Estimated by a model fitted to DFT

According to ML-r2SCAN+rVV10, P4/mbm Nb3Si2(111) on I4/mcm CuAl2(211) has a separation work of 3.3 J/m2.
According to ML-r2SCAN+rVV10, an InP(100) [F4̄3m]/KTaO₃(110) [Pm3̄m] junction has a separation work of 0.9 J/m2.
According to ML-r2SCAN+rVV10, a MnAs(101̄0) [P6₃/mmc]/Cs₂O(101̄4) [R3̄m] junction (remark: this method failed a lab check: work of separation) has a separation work of 0.6 J/m2.
According to ML-r2SCAN+rVV10, a RhTe(101̄0) [P6₃/mmc]/FeRh(100) [Pm3̄m] junction has a separation work of 2.7 J/m2.
At the ML-r2SCAN+rVV10 level, a ZrSiSe(001) [P4/nmm]/HfC(100) [Fm3̄m] junction shows a separation work of 0.6 J/m2.
At the ML-r2SCAN+rVV10 level, Fd-3m Bi2Ru2O7(110) on Pna21 LiB3O5(100) (remark: this method failed a lab check: work of separation) shows a separation work of 1.4 J/m2.
At the ML-r2SCAN+rVV10 level, a ZrO₂(110) [Pca2₁]/GaAsO₄(011̄2) [P3₁21] junction shows a separation work of 1.4 J/m2.
At the ML-r2SCAN+rVV10 level, the Ni(111)/KCl(001) interface (remark: this method failed a lab check: a work of adhesion's change between two substrates) shows an ideal work of separation (W_sep) of 0.5 J/m2.
According to ML-r2SCAN+rVV10, a ZrC(100) [Fm3̄m]/K₂HgO₂(001) [I4/mmm] junction (remark: this method failed a lab check: work of separation) has a separation work of 0.4 J/m2.
According to ML-r2SCAN+rVV10, a MoO₂(001) [P4₂/mnm]/Au(111) [Fm3̄m] junction has a separation work of 1.4 J/m2.
According to ML-r2SCAN+rVV10, P42/mmc PtS(101) on Pnma Sr3GeO(100) has a separation work of 1.8 J/m2.
At the ML-r2SCAN+rVV10 level, Fd-3m TiW(111) [bcc (111)] on Pm-3m HfRu(111) shows a separation work of 6.8 J/m2.